Estimates, from a fitted model

ML-estimated static dielectric constant ε_s
SmTiNbSiO$_8$ = 21
NiV$_{1.6}$Mn$_{0.4}$O$_6$ = 11
ZnBiO$_3$ = 28
Pbcm LiZrEuSe4 = 19
CaNd$_2$O$_4$ = 23
ErGaS$_3$ = 12
SrCdY$_2$MgSe$_6$ = 14
Co$_3$Y$_4$V$_6$O$_{24}$ = 12
Zr$_2$Eu$_2$ErNb$_3$O$_{16}$ = 24
Na$_2$CdH$_4$(CrO$_5$)$_2$ = 7.3
SrTi(SiO3)3 = 9
Tl$_{1.59}$Cd$_{0.41}$Mn$_2$O$_7$ = 24
K$_3$Tb$_2$Nd$_3$Nb$_6$O$_{24}$ = 32
P4HN7 = 8
VMgHO$_4$ = 7.9
Ba$_2$Tb$_{0.51}$Sc$_{0.49}$NbCe$_{0.018}$O$_{6.04}$ = 45